Values estimated by a neural network for materials that may not exist:

[ML-r²SCAN+rVV10 with HSE06 band edges] GdCrSeO₆ (space group C2/m), hydrogen interstitial (remark: further charges may be stable): donor level (0/1+) above Ev = 2.47 eV